Estimated by a model fitted to DFT

Calculations on AgMg(110) on scheelite-type HfGeO₄(112) with ML-estimated r2SCAN+rVV10 (remark: this method failed a lab check: a work of adhesion's change between two substrates) yield an interfacial cleavage energy of 1.88 J/m².

Calculations on a film of PtGe₂(010) (Pnnm) on CaH₂(011) (Pnma) with ML-estimated r2SCAN+rVV10 (remark: this method failed a lab check: work of separation) yield a work of separation (WoS) of 1.32 J/m².

With ML-estimated r2SCAN+rVV10, we obtain for a film of FeRh(111) (Pm3̄m) on CdSe(101̄0) (P6₃mc) (remark: this method failed a lab check: work of separation) a work of separation (WoS) of 1.66 J/m².

With ML-estimated r2SCAN+rVV10, we obtain for a film of Pt₂Ge₃(100) (Pnma) on Cd(0001) (P6₃/mmc) a work of separation (WoS) of 1.91 J/m².

With ML-estimated r2SCAN+rVV10, we obtain for a film of VN(100) (Fm3̄m) on CaAg(001) (Cmcm) a work of separation (WoS) of 1.37 J/m².

Calculations on Pmc21 AlGaN2(010) [wurtzite (10-10)] on F-43m CuCl(100) with ML-estimated r2SCAN+rVV10 yield a work of separation (WoS) of 0.92 J/m².

With ML-estimated r2SCAN+rVV10, we obtain for a film of BaSnO₃(100) (Pm3̄m) on NaBr(110) (Fm3̄m) a work of separation (WoS) of 0.88 J/m².

With ML-estimated r2SCAN+rVV10, we obtain for a film of Pd₂B(101) (Pnnm) on Ti₃Al(0001) (P6₃/mmc) a work of separation (WoS) of 4.39 J/m².